{"formula": "As2 Cd1 Mn9 N21 Pr6 Rh27", "sg": "R3̄", "xc": "ML-r2SCAN", "abs. cross section per particle volume (small sphere in water, 400–700 nm) [μm²/μm³]": 16}
{"formula": "PdCoAl6", "sg": "P4/mmm", "xc": "ML-r2SCAN", "abs. cross section per particle volume (small sphere in water, 400–700 nm) [μm²/μm³]": 11}